Surrogate-model predictions

Calculations on the β-silicon nitride-type Si₃N₄(10−10)/Ag(001) interface with estimated r2SCAN+rVV10 (remark: this method failed its lab check) yield a work of separation of 0.87 J/m².
With estimated r2SCAN+rVV10, we obtain for Zn(0001) on TaB(101) (CrB structure) (remark: this method has passed no lab check, and failed one on pairs that react) a work of separation of 2.67 J/m².
Calculations on tetragonal CoPt(101) deposited on cubic YN(100) with estimated r2SCAN+rVV10 (remark: this method failed a lab check: work of separation) yield a work of separation of 1.61 J/m².
With estimated r2SCAN+rVV10, we obtain for Pna21 ZnCl2(010) on P42/nmc ZrO2(100) a work of separation of 0.96 J/m².
With estimated r2SCAN+rVV10, we obtain for cubic Th(111) deposited on hexagonal Tm(0001) a work of separation of 2.48 J/m².
Calculations on cubic MgPd(111) deposited on hexagonal Ti₂AlC(0001) with estimated r2SCAN+rVV10 yield a work of separation of 3.5 J/m².
Calculations on the Ca-terminated CaSnO₃(010)/Co(0001) interface with estimated r2SCAN+rVV10 (remark: this method failed a lab check: a work of adhesion's change between two substrates) yield a work of separation of 1.18 J/m².
Calculations on cubic Au(111) deposited on monoclinic LuTaO₄(010) with estimated r2SCAN+rVV10 (remark: this method failed a lab check: work of separation) yield a work of separation of 0.47 J/m².
Calculations on Ce(111) on Sr-ended SrMoO3(001) (cubic perovskite structure) with estimated r2SCAN+rVV10 (remark: this method has passed no lab check, and failed one on pairs that react) yield a work of separation of 1.78 J/m².
Calculations on P6/mmm SrPd5(0001) on Pnma Fe3C(010) with estimated r2SCAN+rVV10 yield a work of separation of 4.36 J/m².
Calculations on orthorhombic BaPdS₂(110) deposited on rhombohedral RbLaO₂(0001) with estimated r2SCAN+rVV10 yield a work of separation of 0.41 J/m².
Calculations on tetragonal CdAs₂(100) deposited on cubic ZnSe(111)A with estimated r2SCAN+rVV10 yield a work of separation of 0.61 J/m².
With estimated r2SCAN+rVV10, we obtain for tetragonal ZnSnAs₂(100) deposited on tetragonal ZnGa₂Te₄(100) a work of separation of 0.71 J/m².
With estimated r2SCAN+rVV10, we obtain for tetragonal MoO₂(100) deposited on cubic NdHg(100) a work of separation of 3.23 J/m².
With estimated r2SCAN+rVV10, we obtain for cubic Pt(100) deposited on cubic CoGa(111) a work of separation of 4.44 J/m².
Calculations on orthorhombic NiGe(101) deposited on rhombohedral GeTe(11-20) with estimated r2SCAN+rVV10 (remark: this method failed a lab check: work of separation) yield a work of separation of 1.43 J/m².
Calculations on cubic Rh(100) deposited on cubic Ge(100) with estimated r2SCAN+rVV10 (remark: this method failed a lab check: work of separation) yield a work of separation of 3.31 J/m².
With estimated r2SCAN+rVV10, we obtain for hexagonal PdTe(10-10) deposited on cubic NaF(100) (remark: this method failed a lab check: work of separation) a work of separation of 0.2 J/m².
With estimated r2SCAN+rVV10, we obtain for Fm-3m ErAs(100) on P63/mmc Cd(10-11) a work of separation of 1.07 J/m².
With estimated r2SCAN+rVV10, we obtain for the CoO-terminated PtCoO₂(01−11)/CuPd(110) interface (remark: this method has passed no lab check, and failed one on pairs that react) a work of separation of 2.53 J/m².
With estimated r2SCAN+rVV10, we obtain for Pm-3m CoAl(110) on R-3m PdCoO2(0001) a work of separation of 5.06 J/m².
With estimated r2SCAN+rVV10, we obtain for cubic TmMg(100) deposited on hexagonal Lu(0001) a work of separation of 2.39 J/m².
Calculations on cubic LiTl(110) deposited on orthorhombic Pd₂B(010) with estimated r2SCAN+rVV10 yield a work of separation of 2.03 J/m².
With estimated r2SCAN+rVV10, we obtain for tetragonal Pd₄S(100) deposited on cubic Fe(100) a work of separation of 3.27 J/m².